C16H12FNO3 in P-1, (12-1) surface, from the bulk band edges; ML-HSE06; ionization potential 6.15 eV
Mo(110) on TaN(10−10) (tungsten carbide structure); ML-r2SCAN+rVV10 (remark: this method failed a lab check); work of separation 3.65 J/m²
monolayer BiOBr on NiTe2; ML-r2SCAN+rVV10 with HSE06 band edges (remark: this method failed a lab check); electron barrier -0.15 eV
Au3CsK2P2 in R-3m, temperature: 300; ML-r²SCAN; mean lattice thermal conductivity with one isotope of each element at 300 K by the Boltzmann equation in r2SCAN 0.66 W/(m K)
ZnScZrN3 in Imm2, (103) surface; ML-r²SCAN; surface energy 1.35 J/m²
GaAs0.625P0.1875Sb0.1875–Ge heterointerface (substrate: In0.125Ga0.875P(110)); ML-HSE06+SOC (remark: this method failed a lab check); electron barrier from the first layer into the second -0.16 eV
AgCu(310) surface in Pm-3m; ML-r²SCAN; work function 4.31 eV
amorphous Si97Cu3 oxynitride with 50% N; ML-r2SCAN with HSE06's shift (remark: a learned potential made the glass; this method failed a lab check); estimated Tauc gap 4.68 eV
Cu2Nb8O21 in C2/m, neutral O vacancy, O-rich; ML-r²SCAN; formation energy 4.32 eV
AgTe6Th2Y in Fddd; ML-r2SCAN+rVV10; mean linear thermal expansion at 300 K 11.0 ppm/K
WPd4Ag in Pmmm; ML-r²SCAN; bulk modulus 195 GPa
InPt3Sn5(010) surface in C2/c; ML-r²SCAN; surface energy 0.77 J/m²
As2BaMg2 in P-3m1; ML-r2SCAN and r2SCAN+rVV10; static dielectric constant 14.0
BaCu2P2S6 in P-1; ML-r2SCAN and HSE06; static dielectric constant 9.4
GeMg4N10Sc7(01-15) surface in R3m; ML-r²SCAN; adsorption energy of F by r2SCAN -2.50 eV
AgZn contact on 3C-SiC(001); ML-r²SCAN; interface energy 1.73 J/m²